ML-DFT (r2SCAN) gives cubic WP3 in Im-3 a colour CIELAB (L*) of 71.8.

ML-DFT (r2SCAN) gives monoclinic CdS2O5 in C2/c an elastic constant (C12) of 24 GPa.

ML-DFT (r2SCAN) gives DyNiAl2 in Cmcm a universal anisotropy index of 0.60.

ML-DFT (r2SCAN) gives cubic rubidium astatide (RbAt) in P-43n an estimated least direct gap slope with log volume of -2.78 eV.

ML-r2SCAN+U gives rhombohedral FrNiNO4 in R-3 a hole density of states mass of 15.0 m_e.

ML-r2SCANh gives orthorhombic SrCrF5 in P2_12_12_1 a largest atomic moment of 2.40 μB.

ML-DFT (r2SCAN) gives rhombohedral CuFe3O6 in R3 a cohesive energy of 4.88 eV/atom.

ML-DFT (r2SCAN) predicts that hexagonal CsGa3(SO3)2F6 in P6_3mc (T = 300 K) has a lattice thermal diffusivity of 0.74 mm²/s.